These calculated values have been blurred a little, so none is exact

At the approximate HSE06 level, an extra, interstitial O atom in bixbyite In2O3 (space group Ia-3) shows an energy of the +1/0 transition below the conduction band bottom of 1.18 eV.
According to approximate HSE06, Si substituting for Hf immediately neighbouring a single Cu interstitial in monoclinic HfO2 has a transition level below conduction band (+3/+2) of 4.77 eV.
According to approximate HSE06, Hf on the Al sublattice and Cl substituting for O side by side in α-Al2O3 (remark: Cl_O–Hf_Al(0) has rearranged away from the named sites; the host may rearrange around Cl_O–Hf_Al(0); the host may rearrange around Cl_O–Hf_Al(-2)) has a 0/-2 level below the conduction band minimum of 0.46 eV.
According to approximate HSE06, Ge on La's site next to a vacancy of La in hexagonal La2O3 (remark: the host may rearrange around Ge_La–v_La(+1); the host may rearrange around Ge_La–v_La(0); Ge_La–v_La can rearrange into a lower defect) has a +1/0 level below the conduction band minimum of 3.95 eV.
At the approximate HSE06 level, the nearest-neighbour configuration of one C atom in an interstitial position and Al substituting for C in cubic diamond (C) (remark: Al_C–C_i(+2) has rearranged away from the named sites) shows a transition level below conduction band (+2/0) of 4.4 eV.
According to approximate HSE06, the 1NN complex of Sb substituting for Si with interstitial Si in diamond cubic Si (space group Fd-3m) (remark: the host may rearrange around Sb_Si–Si_i(-1)) has a 0/-1 transition level relative to the CBM (downward) of 0.44 eV.
At the approximate HSE06 level, the S_P-V_P pair in zinc-blende GaP (remark: S_P–v_P(-1) can rearrange into a lower defect; the host may rearrange around S_P–v_P(-1); S_P–v_P(-2) can rearrange into a lower defect; S_P–v_P can rearrange into a lower defect) shows a charge transition level (-1/-2) below the conduction band minimum of -0.08 eV.
At the approximate HSE06 level, the Cd_In-Zn_In pair in zinc-blende InP (remark: Cd_In–Zn_In(-1) may not be converged) shows a ε(-1/-2) measured down from the conduction band edge of 0.78 eV.